About these data: all values are estimated by a machine-learned model of the named method and are neither calculated nor measured. Some random noise has been added.

For one Bi atom in place of a host Ce atom in the first coordination shell of the Mo_i defect in fluorite CeO2, we find the ML-HSE06 pairing energy (isolated neutral defects minus neutral pair, positive if bound) to be 1.15 eV.
For B-ended VB2(0001) (aluminium diboride structure) coated with Ir(111), with a sheet density of 1.9e14 Cl atoms per cm² at the boundary (remark: not checked against measurements), the relaxed separation energy per unit area at the ML-r2SCAN level of theory is about 1.3 J/m2.
Next is Br occupying one Si site adjacent to Re on the Ge sublattice in SiGe, ordered as zinc blende (the real alloy is random) (remark: all defects neutral), where ML-HSE06 puts the defect-defect binding energy at about 1.92 eV.
At the ML-HSE06 level, the pair dissociation energy (energy needed to split the neutral pair into isolated neutral defects) for the H interstitial and Cr at a site normally held by Si on neighbouring sites in SiGe, ordered as zinc blende (the real alloy is random) is 1.7 eV.
In ML-r2SCAN+rVV10, the work of separation after relaxation associated with Sb(0001) deposited over Cl at an areal density of 7.5 nm^-2 on wurtzite-type AlN(11-20) (remark: this method failed its lab check) is about 0.6 J/m2.
Entry for a single Al interstitial at the junction of ZrGe2 and Ge(001) (remark: an idealized interface): ML-r2SCAN interfacial dopant segregation energy = -2.9 eV.
Q: What is the ML-HSE06 defect binding energy (pair and separate parts all uncharged, positive means bound) for Be on the Zn sublattice as a nearest neighbour of Zn at an interstitial site in ZnTe (F-43m)? A: 0.2 eV.
What does ML-HSE06 give for the association energy (energy released on pairing, with all species neutral) of a pair of adjacent defects in germanium comprising Cd on a host lattice site and Zn on a host lattice site? 0.96 eV.
The short answer is that the ML-HSE06 binding energy for the Be-on-Te substitution immediately neighbouring a single Mn atom replacing Te in monolayer MoTe2 (remark: all defects neutral) is 0.9 eV.
The ML-r2SCAN data give the segregation energy (minimum dopant energy over interface sites minus its energy within the semiconductor) for one Au atom in an interstitial position at the Rh2Ge/SiGe(001) interface (remark: an idealized interface) as -1.92 eV.
The entry for the 1NN complex of an extra O atom between lattice sites with an extra Zn atom between lattice sites in Cu2O records the ML-HSE06 complex binding energy (sum of the two neutral formation energies minus that of the neutral pair) as about 2.0 eV.
